Surrogate-model predictions for real and hypothetical materials.

- CsKLu₂S₄ (#53), (010) facet: ML-r2SCAN+rVV10 surface formation energy 0.51 J m⁻²
- rock-salt NpP, (211) facet: ML-r²SCAN surface formation energy 1.43 J m⁻²
- MnFeO₃ (#62), (001) facet: ML-r2SCAN+U surface formation energy 1.10 J m⁻²
- Na₆Li₁₆CaP₈ (#225), (210) facet: ML-r2SCAN+rVV10 surface formation energy 0.79 J m⁻²
- Ag₂ZnB₂S₅ (#5), (110) facet: ML-r²SCAN surface formation energy 0.28 J m⁻²
- RbNaTeO₃ (#147), (11-22) facet: ML-r²SCAN surface formation energy 0.29 J m⁻²
- Au₂Ge (#140), (321) facet: ML-r²SCAN surface formation energy 0.53 J m⁻²
- Hg₃In₂Se₅O (#146), (11-20) facet: ML-r2SCAN+rVV10 surface formation energy 0.37 J m⁻²